amorphous Ge27S8Se33Te32 by ML-r²SCAN+D3 (remark: a learned potential made the glass) -> ΔE$_f$ -0.08 eV atom⁻¹
Si0.66Y0.18Mg0.16O1.75 glass by ML-r²SCAN (remark: a learned potential made the glass) -> ΔE$_f$ -3.08 eV atom⁻¹
amorphous Si94Sr6 oxynitride with 28% N by ML-r²SCAN (remark: a learned potential made the glass) -> ΔE$_f$ -2.32 eV atom⁻¹
amorphous As30Ga7S63 by ML-r²SCAN+D3 (remark: a learned potential made the glass) -> ΔE$_f$ -0.14 eV atom⁻¹
amorphous (SrO)$_{0.621}$(Al$_2$O$_3$)$_{0.221}$(Ta$_2$O$_5$)$_{0.159}$ by ML-r²SCAN (remark: a learned potential made the glass) -> ΔE$_f$ -3.18 eV atom⁻¹
amorphous As18Ge12Se70 by ML-r²SCAN+D3 (remark: a learned potential made the glass) -> ΔE$_f$ -0.07 eV atom⁻¹
amorphous Y55Mg32Ti13 oxide by ML-r²SCAN (remark: a learned potential made the glass) -> ΔE$_f$ -3.31 eV atom⁻¹
amorphous Si$_{0.91}$Sr$_{0.04}$Sc$_{0.05}$O$_{1.156}$N$_{0.519}$ by ML-r²SCAN (remark: a learned potential made the glass) -> ΔE$_f$ -2.29 eV atom⁻¹
MgSiTiOxNy glass (Mg:Si:Ti = 45:38:17, O:N = 77:23) by ML-r²SCAN (remark: a learned potential made the glass) -> ΔE$_f$ -2.51 eV atom⁻¹
amorphous Al45As33Ti22 oxide by ML-r²SCAN (remark: a learned potential made the glass) -> ΔE$_f$ -2.71 eV atom⁻¹
amorphous Ga$_{15}$As$_{17}$Se$_{68}$ (at.%) by ML-r²SCAN+D3 (remark: a learned potential made the glass) -> ΔE$_f$ -0.19 eV atom⁻¹
amorphous Ga20Se8S72 by ML-r²SCAN+D3 (remark: a learned potential made the glass) -> ΔE$_f$ -0.23 eV atom⁻¹
amorphous Si$_8$As$_{24}$Te$_{23}$Se$_{45}$ (at.%) by ML-r²SCAN+D3 (remark: a learned potential made the glass) -> ΔE$_f$ -0.06 eV atom⁻¹
amorphous As$_{20}$Te$_{16}$Se$_{64}$ (at.%) by ML-r²SCAN+D3 (remark: a learned potential made the glass) -> ΔE$_f$ 0.03 eV atom⁻¹
amorphous As54Si19Se27 by ML-r²SCAN+D3 (remark: a learned potential made the glass) -> ΔE$_f$ -0.07 eV atom⁻¹
amorphous Ga$_{22}$As$_{19}$Te$_{59}$ (at.%) by ML-r²SCAN+D3 (remark: a learned potential made the glass) -> ΔE$_f$ -0.09 eV atom⁻¹
amorphous Ga$_6$Ge$_{24}$Sb$_9$Se$_{61}$ (at.%) by ML-r²SCAN+D3 (remark: a learned potential made the glass) -> ΔE$_f$ -0.24 eV atom⁻¹
amorphous (SiO$_2$)$_{0.81}$(Al$_2$O$_3$)$_{0.101}$(Ta$_2$O$_5$)$_{0.089}$ by ML-r²SCAN (remark: a learned potential made the glass) -> ΔE$_f$ -2.93 eV atom⁻¹
amorphous S96Sr4 oxynitride with 36% N by ML-r²SCAN (remark: a learned potential made the glass) -> ΔE$_f$ -1.43 eV atom⁻¹
amorphous Ti$_{0.64}$Ge$_{0.32}$Ta$_{0.04}$O$_{1.01}$N$_{0.673}$ by ML-r²SCAN (remark: a learned potential made the glass) -> ΔE$_f$ -1.88 eV atom⁻¹
amorphous Ga$_{19}$As$_{19}$Se$_{62}$ (at.%) by ML-r²SCAN+D3 (remark: a learned potential made the glass) -> ΔE$_f$ -0.28 eV atom⁻¹
amorphous Ge$_{62}$Si$_{24}$Te$_{14}$ (at.%) by ML-r²SCAN+D3 (remark: a learned potential made the glass) -> ΔE$_f$ -0.06 eV atom⁻¹
amorphous (GeO$_2$)$_{0.741}$(MgO)$_{0.201}$(Al$_2$O$_3$)$_{0.058}$ by ML-r²SCAN (remark: a learned potential made the glass) -> ΔE$_f$ -2.33 eV atom⁻¹
amorphous (Y$_2$O$_3$)$_{0.379}$(SiO$_2$)$_{0.621}$ by ML-r²SCAN (remark: a learned potential made the glass) -> ΔE$_f$ -3.42 eV atom⁻¹